Calculated results with some random noise added

With approximate HSE06, we obtain for substitutional Hf on the Al site as a nearest neighbour of a single N atom replacing O in sapphire (Al2O3) a position of the +2/+1 level above the VBM of 1.02 eV.
With approximate HSE06, we obtain for C on O's site in baddeleyite-type HfO2 a +1/-2 level, VBM-referenced of 3.22 eV.